Sr3Cu2Sn4 (C2/m) by ML-r²SCAN -> elastic stiffness constant C66 29.9 GPa
LiAs2NbTe6 (P2_1/c) by ML-r2SCAN+U -> elastic stiffness constant C66 16.6 GPa
Zr2TaAl (Pmmm) by ML-r²SCAN -> elastic stiffness constant C66 78.2 GPa
Sr2MnAlTe5 (Cmc2_1) by ML-r2SCAN+rVV10 -> elastic stiffness constant C66 19.0 GPa
Eu3Bi4 (Fdd2) by ML-r2SCAN+rVV10 -> elastic stiffness constant C66 20.7 GPa
SrIn4Bi2 (P4_2/mnm) by ML-r2SCAN+rVV10 -> elastic stiffness constant C66 7.6 GPa
Mn2HgGa (P4/mmm) by ML-r²SCAN -> elastic stiffness constant C66 45.7 GPa
Sc3Ni (Cmcm) by ML-r²SCAN -> elastic stiffness constant C66 29.8 GPa
Mg2Rh4AsSn (P4/mmm) by ML-r²SCAN -> elastic stiffness constant C66 61.3 GPa
In3Cu3SiGe4Se15 (C2) by ML-r2SCAN+rVV10 and r2SCAN -> elastic stiffness constant C66 22.8 GPa
C2H4Si8O2Rb2 (P2_1/c) by ML-r2SCAN+rVV10 -> elastic stiffness constant C66 16.5 GPa
Zr2FeCoMg2Au2 (P-4m2) by ML-r²SCAN -> elastic stiffness constant C66 36.8 GPa
Sc4Zn9Ag3IrAu3 (P4/mmm) by ML-r²SCAN -> elastic stiffness constant C66 42.0 GPa
ordered Ba0.5Ca0.5ZrN2 (Cmcm) by ML-r²SCAN -> elastic stiffness constant C66 78.2 GPa
KAgMnO2 (Cccm) by ML-r2SCAN+U -> elastic stiffness constant C66 18.3 GPa
MnFe3Se4 (P-42m) by ML-r²SCAN -> elastic stiffness constant C66 23.2 GPa
Mg14NiCrO16 (Pmmm) by ML-r2SCAN+U -> elastic stiffness constant C66 148.2 GPa
TiPd6Cu5 (Cmmm) by ML-r²SCAN -> elastic stiffness constant C66 56.3 GPa
Ba2BiAg5S6 (C2/m) by ML-r²SCAN -> elastic stiffness constant C66 22.2 GPa
YPtAl2 (Cmcm) by ML-r²SCAN -> elastic stiffness constant C66 53.1 GPa
Be3Au2Ga4 (C2/m) by ML-r²SCAN -> elastic stiffness constant C66 33.8 GPa
Rb2Al2Si3O10 (Fdd2) by ML-r²SCAN -> elastic stiffness constant C66 25.3 GPa
Zr6AgAu (I4/mmm) by ML-r²SCAN -> elastic stiffness constant C66 49.1 GPa
Tb3Co4Ge4 (Immm) by ML-r²SCAN -> elastic stiffness constant C66 78.5 GPa